Predictions of a model fitted to DFT for materials that may not exist:

[ML-HSEsol] SmTaO4 (samarium orthotantalate) in C2/c, no. 15 (remark: without LO-TO splitting): maximum zone-center phonon frequency (no LO-TO splitting) = 830 1/cm
[ML-r²SCAN] Ba2Y4Mg2Al7Ga12 in Pmn2_1, no. 31 (remark: without LO-TO splitting): maximum zone-center phonon frequency (no LO-TO splitting) = 339 1/cm